Q: What does ML-r2SCAN give for the (100) surface of DyLuSc2O6 (P213)?
A: The surface energy γ is 1.4 J m⁻².

Task: estimate the ML-r2SCAN result for a (10-11)-oriented surface of rhombohedral Sr3N2 (tristrontium dinitride) (R-3c) (from the bulk band edges).
Answer: VBM depth below vacuum 2.4 eV

Task: estimate the ML-r2SCAN result for an orthorhombic Ca2Fe2N5Ta(110) slab (Pnnm).
Answer: VBM depth below vacuum 3.3 eV

Task: estimate the ML-r2SCAN result for orthorhombic IrRuV6 (Amm2).
Answer: Drude plasma energy ħΩ_p 4.7 eV

Task: estimate the ML-r2SCAN result for tetragonal Ag2Pd2Pr (I4/mmm).
Answer: Drude plasma energy ħΩ_p 4.6 eV

Q: What does ML-r2SCAN give for a crystalline Ti3Au gate on a-Al2O3, with 2 interfacial O atoms per nm² (remark: a learned potential made the glass; this method failed a lab check)?
A: The effective work function is 3.8 eV.

Q: What does ML-r2SCAN give for a rhombohedral AcCu3(01-12) slab (R-3m)?
A: The work function is 3.0 eV.

Task: estimate the ML-RPBE result for a cubic LiMgP(110) slab (F-43m).
Answer: DFT (RPBE) adsorption energy for O* 0.3 eV